ML-r2SCAN+rVV10 predicts that titanium carbide (100)/tantalum nitride (11-20) [P-6m2] (remark: this method failed a lab check) has a work of separation of 3.30 J/m².
ML-RPBE predicts that the AsPtZn2 (111) surface (No. 225) has an adsorption energy of O by RPBE of 0.83 eV.
ML-r2SCAN meta-GGA predicts that the interface between lanthanum dihydride and gallium arsenide (110) has an interface energy of -0.62 J/m².
ML-r2SCAN meta-GGA predicts that CrBa2Si2S3F10 (No. 123) has a shear modulus of 23.8 GPa.
an ML model of the study of a defect (r2SCAN, against HSE06's band edges) gives hydrogen in an interstitial position (H_i) in scheelite-type hafnium germanate (remark: further charges may be stable) a defect's formation energy in mid-gap, under the growth that favours it of 1.33 eV.
ML-r2SCAN meta-GGA gives Fe3CuO7 (No. 14) a shear modulus of 79 GPa.
ML-r2SCAN+U gives Ni2P2S7 (No. 14) a shear modulus of 14.6 GPa.
ML-r2SCAN meta-GGA predicts that Rh3NiZn3 (No. 12) has a plasma frequency of 3.91 eV.
ML-r2SCAN with HSE06 band edges predicts that an indium-on-zinc antisite defect (In_Zn) in In2ZnSe2S2 (No. 216) (in the growth that favours it most) (remark: further charges may be stable) has a formation energy with Fermi level in mid gap of -0.75 eV.
ML-r2SCAN meta-GGA predicts that amorphous Al72Ge24Y4 oxide (remark: a learned potential made the glass) has a formation energy of -2.88 eV/atom.
ML-r2SCAN+rVV10 gives Ag2SbTe3 (No. 71) a shear modulus of 23.2 GPa.
ML-r2SCAN with HSE06 band edges gives B on N's site in Ca3B2N4 (Pnnm) (in the growth that favours it most) (remark: further charges may be stable) a formation energy with Fermi level in mid gap of 3.08 eV.
ML-r2SCAN meta-GGA predicts that Ta2TiRbS6 (No. 12) has a bulk modulus of 33.1 GPa.
ML-r2SCAN meta-GGA predicts that In3MgSiP5 (No. 4) has an electronic permittivity by r2SCAN of 8.7.
ML-r2SCAN+rVV10 gives glassy Zn0.43Sr0.26Sn0.21W0.1Ox (remark: a learned potential made the glass) a density of 5.79 g/cm³.
ML-r2SCAN+rVV10 with HSE06 band edges predicts that the gallium vacancy (V_Ga) in In3GaP2Te2 (No. 115) (remark: further charges may be stable) has a transition level above valence band (0/-1) of 0.07 eV.
an ML model of the study of a defect (r2SCAN, against HSE06's band edges) gives a native strontium interstitial (Sr_i) in ThCe2Sr3P6 (No. 12) (remark: further charges may be stable) a defect's formation energy in mid-gap, under the growth that favours it of 1.68 eV.
an ML model of a dielectric-dependent hybrid + SOC predicts that the lead metastannate/lead titanate heterojunction, strained to SrTiO3 (001) (remark: this method failed a lab check) has a hole barrier from the first layer into the second of -0.54 eV.
ML-r2SCAN meta-GGA gives the Y3Pt4La2 (150) surface (No. 64) a work function of 2.97 eV.
ML-r2SCAN meta-GGA gives W3Pt7Ag6Ni2Co3 (No. 12) a plasma frequency of 3.14 eV.
ML-r2SCAN meta-GGA gives Sr3V/hafnium oxide, with 7 O/nm² at the interface (remark: a learned potential made the glass; this method failed a lab check) an effective work function of 3.30 eV.
ML-r2SCAN meta-GGA predicts that glassy NbSiOx (Nb:Si = 90:10) (remark: a learned potential made the glass) has a static dielectric constant of 20.7.
ML-r2SCAN meta-GGA predicts that Co2TiHfSb2 (No. 6) has a mean electron mass of 1.83 electron masses.
ML-HSE06 hybrid DFT predicts that glassy Ge–Si–Se (12 at.% Ge, 20 at.% Si and 68 at.% Se) (remark: a learned potential made the glass) has a predicted gap without tail states of 2.59 eV.
ML-r2SCAN+rVV10 gives paired S-on-Zn and Zn-on-S antisites in CoZn4S5 (No. 82) (charge: 0) an energy to exchange two nearby atoms of 6.31 eV.
ML-r2SCAN meta-GGA predicts that the AgSbS (111) surface (No. 198) (from the bulk band edges) has an ionization potential of 5.06 eV.
ML-HSE06 hybrid DFT gives Zn5Se4O (No. 71) a predicted band gap of 0.95 eV.
ML-r2SCAN+U and HSE06 gives Ga2F5 (No. 15) a static permittivity of 11.3.
ML-r2SCAN with HSE06 band edges predicts that the interface between Hf3Si2 and germanium(111) (remark: this method failed a lab check) has an electron barrier of 0.53 eV.
ML-r2SCAN+rVV10 predicts that Mg5Te3 (No. 150) has a predicted band gap of 0.00 eV.
an ML model of a dielectric-dependent hybrid + SOC predicts that the LaSc0.25Ga0.75O3/silver tantalate heterojunction, strained to K0.5Ag0.5Nb0.75Sb0.25O3 (001) (remark: this method failed a lab check) has a hole barrier from the first layer into the second of -0.61 eV.
ML-r2SCAN meta-GGA predicts that the (100) surface of Lu2PdSi3 (C2221) has a work function of 4.13 eV.